Estimates, from a fitted model

# ML-estimated band gap [electronvolts]; ML-estimated melting point T_m [K]; ML-estimated bulk modulus B [GPa]
K4Nb2O11, 3.82, 1045, 33.9
CdDyAgSe3 (No. 63), 1.76, 1309, 51
CsSnClF0.1Br1.9 (No. 221), 2.10, 688, 19.3
Ba0.1Ag2.9SbS4, 1.58, 892, 36.8
BaVS1.5O1.5, 0.69, 1576, 65
K6Mg9Ga2Te15, 2.26, 1107, 21.1
Hg4Sb2I3, 1.47, 560, 23.1
Sc0.28Al0.72N, 4.94, 2278, 169